Estimates, from a fitted model

For each compound: ML-estimated bulk modulus [gigapascals]; ML-estimated atomic volume Ω [Å³ per atom]
Eu3AlV2O11 132 12.99
MoPbH2SeO7 33.5 13.25
SeIO (Pmmn) 17.0 26.7
LiGaGe2O6 112 10.93
SnZn2 57 20.9
Fe3Li7O8 94 9.42
GaCoS2 61 17.69
AlNbB2 205 10.70